TiNb11 [Cmmm], (010) slab
functional: ML-r2SCAN+rVV10
work function: 4.70 eV